Estimates, from a fitted model

For each compound: ML-estimated low-frequency dielectric constant; ML-estimated Debye temperature θ_D [kelvin]; ML-estimated bulk modulus [GPa]
Ta0.22Nb0.78AgO3 = 222 370 150
CdO3Ta = 49.3 356 150
Ca0.31Sr0.69MnO3 = 39.3 552 160
CuO23S4V4 = 9.7 415 41
Mg4O9Sb2 (P-3c1, #165) = 9.1 603 150
Fe0.372Cd0.558O = 17.6 353 150
PbZr0.12Ti0.88O3 = 117 312 75
CdCl = 12.8 160 23
BCaFeO4 = 12.9 536 120
Zn2SiTe4 = 11.2 204 35
Ca3MgNb2O9 = 26.6 559 140
Br2H3O8Sc = 7.9 304 27
AsO6TbTi (Pbcn, #60) = 18.2 503 150
CdF = 13.5 222 60
GaGe2LiO6 = 9.2 513 110
Fm-3m Ba2HoNbCe0.0144La0.0036O6.04 = 40.7 437 150
Sr2CuGe2O7 = 8.8 382 90
Ba2InNbLa0.0324Nd0.0036O6.054 (Fm-3m, #225) = 30.4 451 150
Ga0.87B0.13N = 10.4 650 210
HfS4Si (I41/amd, #141) = 11.1 336 80
SrHfGe2O7 = 11.2 401 110
B6In2O25Sr10Y2 = 11.8 408 90
Br4Cs2Pd = 4.69 110 11
Ti0.25Zr0.25Hf0.25Sn0.2Si0.05O2 = 25.7 479 180
MnRu0.6C0.4O3 = 15.9 424 130
NbO6PdSm (Pnma, #62) = 19.8 426 150
Ba2In0.9Sc0.1TaLa0.036O6.054 (Fm-3m, #225) = 27.6 434 160
Sc2CdO3.25P0.75 = 15.5 419 130
CNS = 4.38 208 8
Ge3HfO9Sr = 9.5 406 110
V3Ho3Zn5S4Se13 = 12.5 229 42
SrSe2S5 = 9.9 200 21